Q: What does ML-HSE06 with spin–orbit coupling give for the Si/In0.5Al0.5As0.0625P0.9375 heterojunction, pseudomorphic on GaAs(001) (remark: this method failed a lab check)?
A: The barrier height for holes going from the first layer to the second layer is 0.53 eV.

Q: What does ML-r²SCAN+rVV10 give for a-SiAlOxNy (Si:Al = 87:13, O:N = 35:65) (remark: a learned potential made the glass)?
A: The Young's modulus is 199 GPa.